Estimates for ideal, clean interfaces

orthorhombic V$_3$B$_4$(001) with a cubic Ti$_2$C(100) overlayer was studied in ML-predicted r2SCAN+rVV10, where its separation work equals 6.23 J/m2.
monoclinic Ni$_3$Sn$_4$(001) with a cubic TaN(100) overlayer was studied in ML-predicted r2SCAN+rVV10, where its separation work equals 2.4 J/m2.